Estimates, from a fitted model

# ML-estimated thermal conductivity [W m⁻¹ K⁻¹]; ML-estimated bulk modulus [GPa]
GdMg4B3O10 = 3.4, 139
ZrCrSb = 4.9, 111
KHgP3Se6 = 0.8, 19.5
Rb2Y4Pt2O11 = 2.4, 130
BaAg2PbSe4 = 0.44, 36.7
Be2SnSiAs4 = 16, 77
As0.85S0.15 = 4.5, 25.9
TbBa2InSe5 = 0.72, 43.8
BIO = 4.6, 12.9
Cl4LiY = 1.4, 28.7
Co0.4CuSn1.6S4 = 1.1, 67
Al2TeO4 [I4/m, #87] = 3.9, 69
Rb2ZrTeO6 = 5.4, 142
SmCoAl = 7.6, 77
PrIr4Mg12 = 20, 77
La2Sn = 3.1, 48.1
SnGe3Se2S4 = 1.4, 23.2
NaLu(MoO4)2 [C2/c, #15] = 2.8, 96
Cs3Sb2Rb6Br3 = 0.47, 11.6
H2O22S7 = 1.8, 16.1
Pd(MnP)2 = 10, 113
OCl = 2.3, 6.7
Ge0.8Sn0.2S2 = 2.5, 20.5
Sm0.95Dy0.05HgPd = 12, 86